formula & theory & remark & V$_{th}$ shift [V] \\
\hline
amorphous SiO$_2$/HfO$_2$ stack with an oxide layer whose cations are 75% lanthanum and 25% cerium & ML-r2SCAN & a learned potential made the glass; this method failed a lab check; the HfO2 is largely crystalline & -0.578 \\